Within ML-r²SCAN, triclinic Mn2Ge(SeO3)4 (P-1, triclinic) is found to have a Debye temperature from the first moment of the phonon density of states of 702 K. Within ML-r²SCAN, tetragonal BaCd2Cu7Ni28Rh7 (I4/mmm, tetragonal) is found to have an average imaginary part of the interband relative permittivity (800–2500 nm) of 56.3. tetragonal LaPtPdSi2 (I-4m2, tetragonal) was studied in ML-r²SCAN, where its reflectance dip wavelength equals 474 nm. Within ML-r²SCAN with HSE06's shift, amorphous (HfO2)0.58(ZrO2)0.31(TiO2)0.11 (remark: a learned potential made the glass; this method failed a lab check) is found to have a RI at 633 nm of 2.156. monoclinic V2Nb9 (C2/m, monoclinic) was studied in ML-r²SCAN, where its interband imaginary permittivity ε″ at 1.25 eV equals 22.3. monoclinic LiEuSbS3 (C2/m, monoclinic) was studied in ML-r²SCAN, where its Poisson ratio (ν) equals 0.255. Within ML-r²SCAN+rVV10 shifted to the HSE06 gap, triclinic N40H24S2 (P-1, triclinic) is found to have a limiting efficiency of a 0.5-micrometre-thick solar cell based on the direct absorption spectrum of 0.0 %. Within ML-r²SCAN, RaAs2Sb (Pm) (at 300 K) is found to have a phonon thermal diffusivity Dph of 1.18 mm²/s. Within ML-r²SCAN, Ba4CdIr3O13 (Imm2) is found to have a C_abs/V of a small sphere in water (400–700 nm) of 15.1 μm²/μm³. hexagonal Fe6MnIr2 (P-62m, hexagonal) was studied in ML-r²SCAN, where its slope of ln(magnetic moment) vs. ln(volume) equals 0.74. tetragonal CoGaAl2 (P42/mnm, tetragonal) was studied in ML-r²SCAN, where its average imaginary part of the interband relative permittivity (800–2500 nm) equals 19.3. Within ML-r²SCAN+rVV10, tetragonal BaAuO (I4/mmm, tetragonal) is found to have an E(VB) − E(VB−1) of 0.555 eV.